| Crystal | Space group | Case | Functional | Formation energy [eV] |
|---|---|---|---|---|
| Ag<sub>2</sub>AlGaS<sub>4</sub> | I-4 | neutral gallium vacancy, Ga-rich chemical potentials | ML-r2SCAN+rVV10 | 4.93 |
| P<sub>4</sub>Ti<sub>3</sub>V | Pm-3m | neutral titanium vacancy, Ti-rich chemical potentials | ML-r2SCAN | 3.09 |
| FeGa<sub>3</sub> | Pm-3m | neutral iron vacancy, Fe-rich chemical potentials | ML-r2SCAN | 0.70 |
| B<sub>2</sub>C<sub>6</sub>Ca | Cccm | neutral calcium vacancy, Ca-rich chemical potentials | ML-r2SCAN | 4.01 |
| LiSnTe<sub>2</sub> | C2/c | neutral tin vacancy, Sn-rich chemical potentials | ML-r2SCAN+rVV10 | 1.32 |
| Cu<sub>2</sub>KSe<sub>4</sub>Ta | Ama2 | neutral copper vacancy, Cu-rich chemical potentials | ML-r2SCAN | 1.08 |
| Co<sub>2</sub>ReSi<sub>2</sub>W | Pmn2<sub>1</sub> | neutral cobalt vacancy, Co-rich chemical potentials | ML-r2SCAN | 1.28 |
| Bi<sub>2</sub>CuSr<sub>6</sub> | P-62m | neutral bismuth vacancy, Bi-rich chemical potentials | ML-r2SCAN+rVV10 | 3.61 |